{"formula": "MoSi2N4 monolayer in contact with Os(10-10)", "xc": "ML-r2SCAN+rVV10", "unrelaxed W_sep [J/m2]": 0.5}
{"formula": "Ag2SnTe2S", "sg": "No. 36", "case": "arsenic atom occupying a tellurium lattice site", "xc": "ML-r2SCAN+rVV10 with HSE06 band edges", "remark": "further charges may be stable", "acceptor ionization energy (0/-1) [eV]": 0.2}
{"formula": "GdB6–AlGaN2(0001) interface", "xc": "ML-r2SCAN with HSE06 band edges", "remark": "this method failed a lab check; 4f levels left out", "electron barrier height [eV]": 0.6}
{"formula": "CuAl2-type Mo2B(101) covered by Ta(110)", "xc": "ML-r2SCAN+rVV10", "remark": "this method failed a lab check", "reversible work per unit area to separate the interface into two free surfaces [J/m2]": 5.2}
{"formula": "Nb2O5", "sg": "Pbam", "xc": "ML-r2SCAN meta-GGA", "formation enthalpy [eV atom⁻¹]": -2.8}
{"formula": "tugarinovite-type MoO2(100) covered by CuAu(101)", "xc": "ML-r2SCAN+rVV10", "remark": "this method failed a lab check", "reversible work per unit area to separate the interface into two free surfaces [J/m2]": 1.2}
{"formula": "GdNiGe2", "sg": "No. 63", "xc": "ML-r2SCAN meta-GGA", "formation enthalpy [eV atom⁻¹]": -0.7}
{"formula": "Sr2Y2Sn2S", "sg": "No. 1", "xc": "ML-r2SCAN meta-GGA", "modulus of rigidity [GPa]": 29}
{"formula": "orthorhombic PdS2(001) covered by cubic PbSe(100)", "xc": "ML-r2SCAN+rVV10 with HSE06 band edges", "valence band step from the substrate to the film [eV]": 0.5}
{"formula": "C26H28Zn6", "sg": "No. 2", "xc": "ML-r2SCAN+rVV10", "hole mass [m_e]": 4}
{"formula": "SrNb2CdSb2O12", "sg": "Pbcn", "xc": "ML-r2SCAN meta-GGA", "static relative permittivity": 19}
{"formula": "Ca5Mg15TeSe19", "sg": "No. 11", "case": "selenium on the calcium site", "xc": "ML-r2SCAN+rVV10 with HSE06 band edges", "remark": "further charges may be stable", "(+1/0) CTL above the VBM [eV]": 0.3}
{"formula": "Al3Ga on top of a-HfO2", "xc": "ML-r2SCAN meta-GGA", "remark": "a learned potential made the glass; this method failed a lab check", "effective work function of the metal on the dielectric [eV]": 3.5}
{"formula": "Sr2Ge(CN2)4", "sg": "No. 121", "xc": "ML-r2SCANh", "clamped-ion dielectric permittivity ε(∞)": 3.1}
{"formula": "CoPa2S6", "sg": "No. 14", "xc": "ML-r2SCAN+rVV10", "remark": "without LO-TO splitting", "highest-frequency Γ mode without LO–TO splitting [cm-1]": 374}
{"formula": "HfS2", "sg": "R-3m", "case": "O on S's site", "xc": "ML-HSE06 hybrid DFT", "remark": "further charges may be stable", "(+1/0) CTL above the VBM [eV]": 0.0}